Estimates for ideal, clean interfaces

According to ML-predicted r2SCAN+rVV10, AlInN2(100) (Pmc21) [wurtzite (11-20)] deposited on K2Te(110) (Fm-3m) has a work of separation of 0.63 J/m².
According to ML-predicted r2SCAN+rVV10, ZrW2(100) (Fd-3m) deposited on Nb3Sn(110) (Pm-3n) has a work of separation of 5.78 J/m².
According to ML-predicted r2SCAN+rVV10, GdVO4(100) (I41/amd) deposited on CuGaS2(101) (I-42d) has a work of separation of 0.47 J/m².
At the ML-predicted r2SCAN+rVV10 level, K(111) (Im-3m) deposited on HoRh(111) (Pm-3m) shows a work of separation of 1.07 J/m².
At the ML-predicted r2SCAN+rVV10 level, Hf3Ge2(111) (P4/mbm) deposited on FeNi(001) (P4/mmm) shows a work of separation of 3.62 J/m².
According to ML-predicted r2SCAN+rVV10, NaCl(110) (Fm-3m) deposited on Na2S(111) (Fm-3m) has a work of separation of 0.32 J/m².
According to ML-predicted r2SCAN+rVV10, Pt2Ge3(100) (Pnma) deposited on Sm2O2Te(101) (I4/mmm) (remark: this method failed a lab check: work of separation) has a work of separation of 1.33 J/m².
According to ML-predicted r2SCAN+rVV10, CoGa(110) (Pm-3m) deposited on Sn2S3(001) (Pnma) (remark: this method failed a lab check: work of separation) has a work of separation of 0.72 J/m².
According to ML-predicted r2SCAN+rVV10, Ag(111) (Fm-3m) deposited on PrOBr(001) (P4/nmm) (remark: this method failed a lab check: work of separation) has a work of separation of 0.38 J/m².
According to ML-predicted r2SCAN+rVV10, Fm-3m HoS(100) on Fd-3m YPt2(111) has a work of separation of 2.17 J/m².
At the ML-predicted r2SCAN+rVV10 level, Na(111) (Im-3m) deposited on BeSe(110) (F-43m) (remark: this method failed a lab check: work of separation) shows a work of separation of 0.56 J/m².
According to ML-predicted r2SCAN+rVV10, PbSe(100) (Fm-3m) deposited on RbNdS2(10-14) (R-3m) has a work of separation of 0.68 J/m².
According to ML-predicted r2SCAN+rVV10, Ca2Al2O5(010) (Ima2) deposited on AlF3(01-12) (R-3c) has a work of separation of 1.83 J/m².
According to ML-predicted r2SCAN+rVV10, LiO(11-20) (P63/mmc) deposited on Sr2GeSe4(010) (Ama2) has a work of separation of 1 J/m².
According to ML-predicted r2SCAN+rVV10, TiSb2(101) (I4/mcm) deposited on Cu3Ge(100) (Pmmn) has a work of separation of 1.83 J/m².
According to ML-predicted r2SCAN+rVV10, P63/mmc NiAs(10-10) on Pnnm FeAs2(001) (remark: this method failed a lab check: work of separation) has a work of separation of 1.67 J/m².
At the ML-predicted r2SCAN+rVV10 level, I4/mcm V5Si3(110) on R-3m Sb(01-15) shows a work of separation of 2.65 J/m².
According to ML-predicted r2SCAN+rVV10, Fe3Al(100) (Fm-3m) deposited on Mg2Sn(111) (Fm-3m) (remark: this method failed a lab check: work of separation) has a work of separation of 1.79 J/m².
At the ML-predicted r2SCAN+rVV10 level, LaCuO3(11-20) (R-3c) deposited on VNi3(101) (I4/mmm) shows a work of separation of 4.97 J/m².
According to ML-predicted r2SCAN+rVV10, WSi2(110) (I4/mmm) deposited on Ru(0001) (P63/mmc) has a work of separation of 5.46 J/m².
According to ML-predicted r2SCAN+rVV10, YB4(001) (P4/mbm) deposited on Na3OCl(100) (Pm-3m) (remark: this method failed a lab check: work of separation) has a work of separation of 3.14 J/m².
According to ML-predicted r2SCAN+rVV10, I4/mmm SrGa4(101) on I4/mmm Bi2O2Se(112) (remark: this method failed a lab check: work of separation) has a work of separation of 1.39 J/m².
According to ML-predicted r2SCAN+rVV10, Pm-3n Nb3Pt(100) on Pm-3m Ti3AlC(100) has a work of separation of 4.13 J/m².
At the ML-predicted r2SCAN+rVV10 level, Cu(100) (Fm-3m) deposited on CaGe2O5(10-1) (P-1) (remark: this method failed a lab check: work of separation) shows a work of separation of 1.53 J/m².